Estimates, from a fitted model

Columns: ML-estimated E_g [electronvolts]; ML-estimated Young's modulus [gigapascals]; ML-estimated formation enthalpy [eV/atom]; ML-estimated bulk modulus [GPa]
Ag2LiF3: 3.5, 39.0, -1.73, 61
Y2S6O21: 7.3, 48.8, -1.97, 36.7
Te4BeCd3: 2.0, 46.9, -0.47, 46.8
CdSe0.71S0.29: 1.9, 45.1, -0.75, 56
Dy8Sb2Se15: 1.2, 79, -1.68, 66
ScCu0.98Ba0.02Ca0.03O2: 3.9, 129, -2.67, 144
Ba2.6Sm0.4FeS4Cl: 1.5, 55, -2.05, 44.6
Ba0.98Sr0.02TiO3: 3.2, 191, -3.45, 123
ZnCd3Te4: 1.6, 43.1, -0.52, 42.8
K2CeV2O8 (P2_1/c): 2.1, 58, -2.78, 47.0
Cr8Zr2YbNaS18: 0.8, 89, -1.20, 79
Li3CaMnN2.7O0.3: 1.4, 138, -0.90, 80
ClGaO: 5.1, 53, -1.89, 31.6
Tm2CaSiSO9: 6.9, 147, -3.17, 129
Sb1.98Ni0.02S3: 1.7, 38.3, -0.28, 27.2
Mn0.8Ni0.2O: 3.3, 160, -1.86, 153
CrSbSe2.85S0.15 (Pnma): 0.71, 56, -0.50, 42.7
Fe2Ge0.99Mn0.01O4: 2.3, 153, -1.72, 162
In2S2Se: 2.0, 40.3, -0.70, 33.5
Y0.02Dy0.98H3O3: 5.6, 94, -2.12, 75
Cu2PbGeSe4: 1.3, 48.6, -0.35, 45.2
Zr0.9Ge0.1O2: 5.4, 219, -3.61, 202
InScBa2S5: 2.8, 69, -1.94, 52
Ga5MgPrO10: 4.6, 167, -2.61, 155
SrNa4B2O6: 5.1, 70, -2.51, 59
EuErCu0.8Ag0.2S3: 1.9, 81, -1.90, 61
Cu0.78In0.62Ga0.38S2: 1.8, 74, -0.68, 71
CuSnPbS0.7Se2.3: 0.9, 45.5, -0.43, 38.4
CsGe2Te (Im-3): 1.1, 25.5, -0.48, 17.0
La0.47Sc0.53H3: 2.1, 120, -0.56, 73
SiRu3S8: 1.2, 159, -0.64, 124
Hg3BiS4Cl: 2.1, 41.4, -0.39, 35.4